Estimates, from a fitted model

For each compound: ML-estimated highest phonon frequency [THz]; ML-estimated tensile modulus [GPa]; ML-estimated formation enthalpy [eV per atom]; ML-estimated hardness H [GPa]; ML-estimated Debye temperature [kelvins]
Co8H5 26.1, 250, 0.00, 6.5, 552
LiYbS2 9.35, 80, -2.03, 2.88, 304
Ta3Cl8 12.6, 41, -1.44, 2.63, 190
GeFe2Te4 7.45, 44, -0.18, 2.04, 179
Cs2Si2Pt (P-3m1) 19.5, 37, -0.39, 2.57, 166
Al0.64In0.13B0.23N0.98O0.02 (P63mc) 31.4, 290, -1.27, 15.1, 786
Co4Nb1.92Ta0.08O9 23.9, 150, -2.05, 7.0, 446
EuCu2C2 30.9, 100, -0.02, 4.89, 264
In0.15Sn0.85Au5 4.21, 57, -0.04, 1.86, 137
Pt0.92Cl0.08B 25.5, 180, -0.18, 9.7, 304
CuBrCl 10.4, 20, -0.61, 0.84, 152
Cu2Ir3O8 20.9, 150, -0.81, 9.5, 336
Ca3AlO 8.76, 80, -1.44, 4.30, 395
AlSiF7 24.6, 90, -3.63, 5.1, 518
SrH4V2O4 70.6, 100, -1.72, 4.67, 452
Tl2MoBr6 (Fm-3m) 7.62, 22, -0.86, 0.86, 119
Ca2Fe0.7Ni0.3SO6 34.0, 90, -2.47, 4.79, 456
Yb2TeO2 (I4/mmm) 12.3, 90, -2.93, 4.64, 250
Ca0.57Eu0.43B6 37.3, 260, -0.47, 26.9, 753
CeGeAs2 (I-42d) 7.25, 100, -0.84, 5.2, 264
Cd5S2I6 8.16, 25, -0.70, 0.69, 131
KAlGeH2O5 64.6, 80, -2.15, 4.57, 455
ZrSn0.06Ge0.94 8.41, 190, -0.91, 7.4, 406
K3NaO2 8.75, 41, -1.32, 1.21, 320
Bi(LuO2)3 19.8, 160, -3.16, 8.3, 335
MnS2O6 (Pa-3) 36.6, 46, -1.62, 3.16, 341
Ba3Tm2TeO5 18.8, 90, -3.26, 4.55, 248
NiAl2S4 15.5, 76, -1.13, 4.55, 346
KGe3PO9 34.1, 110, -2.17, 6.4, 457
Mg2As1.74P0.26O7 32.7, 140, -2.26, 6.3, 543
K9HoB3Te12Sb 19.3, 19, -0.79, 1.13, 139
Mg8Ta4Fe2B2O23 32.6, 200, -2.92, 9.2, 545